ReCa₂C₂ (space group Pnma) | ML-r2SCAN | estimated band gap 0.00 eV